crystal	symmetry	functional	unscreened plasma energy of free electrons [eV]
Hf₃Se₂O	C2/m	ML-r²SCAN	2.24
SeMgIrAl	F-43m	ML-r²SCAN	3.70